Estimates, from a fitted model

Panel (b): RhHS$_2$, room-temperature ML-estimated compression modulus 39.1 GPa.
Datasheet — MoPtN
ML-estimated bulk modulus ........ 350 gigapascals
Similarly, the ML-estimated incompressibility of ErNO$_4$ is 94 GPa.
Reminder to self: ML-estimated bulk modulus of LuOs4P12 (Im-3) = 205 GPa.